# Approximate values from a learned model for real and hypothetical materials (not first-principles results)

When Sr₅V₂O₁₀ in P2₁/c, #14 is calculated with ML-r²SCAN+U (remark: without LO-TO splitting), the highest Γ-point phonon frequency is 888 cm-1.

When InFeO₃ in C2/c, #15 is calculated with ML-r²SCAN+U (remark: without LO-TO splitting), the highest Γ-point phonon frequency is 679 cm-1.

When La₃Ga₃Ir₂O₁₂ in Ia3̄d, #230 is calculated with ML-r²SCAN+U (remark: without LO-TO splitting), the highest Γ-point phonon frequency is 683 cm-1.

When Y₃NbO₇ in P1̄, #2 is calculated with ML-r2SCAN meta-GGA (remark: without LO-TO splitting), the highest Γ-point phonon frequency is 834 cm-1.

We ran ML-r2SCAN meta-GGA on Mg₂GeO₄ (magnesium orthogermanate) in Cmc2₁, #36 (remark: without LO-TO splitting) and found that its highest Γ-point phonon frequency is 755 cm-1.

When BaPt(AsO₄)₂ in C2/m, #12 is calculated with ML-r2SCAN meta-GGA (remark: without LO-TO splitting), the highest Γ-point phonon frequency is 927 cm-1.

When ErZnPb in P3̄m1, #164 is calculated with ML-r2SCAN meta-GGA (remark: without LO-TO splitting), the highest Γ-point phonon frequency is 161 cm-1.

We ran ML-r2SCAN meta-GGA on Tl₂TiF₆ in Fm3̄m, #225 (remark: without LO-TO splitting) and found that its highest Γ-point phonon frequency is 603 cm-1.

We ran ML-r2SCAN meta-GGA on K₂CoF₄ (potassium tetrafluorocobaltate(II)) in I4/mmm, #139 (remark: without LO-TO splitting) and found that its highest Γ-point phonon frequency is 431 cm-1.

When Nd₂OS₂ in P2₁/c, #14 is calculated with ML-r2SCAN meta-GGA (remark: without LO-TO splitting), the highest Γ-point phonon frequency is 473 cm-1.

When Li₄VO₄(OH) in Pnma, #62 is calculated with ML-r2SCAN meta-GGA (remark: without LO-TO splitting), the highest Γ-point phonon frequency is 3485 cm-1.

We ran ML-r2SCAN meta-GGA on Ca2YVS6 in P21/c (remark: without LO-TO splitting) and found that its highest Γ-point phonon frequency is 365 cm-1.

When MgGe₂Se₅ in Cc, #9 is calculated with ML-r²SCAN+rVV10 (remark: without LO-TO splitting), the highest Γ-point phonon frequency is 341 cm-1.

We ran ML-r2SCAN meta-GGA on Zr₅Ga₃ in I4/mcm, #140 (remark: without LO-TO splitting) and found that its highest Γ-point phonon frequency is 253 cm-1.

We ran ML-r2SCAN meta-GGA on CuAlO2 in R-3m (remark: without LO-TO splitting) and found that its highest Γ-point phonon frequency is 805 cm-1.

We ran ML-r²SCAN+rVV10 on K₃Rb₃Ag₃Pt₈Au₃ in P2₁, #4 (remark: without LO-TO splitting) and found that its highest Γ-point phonon frequency is 230 cm-1.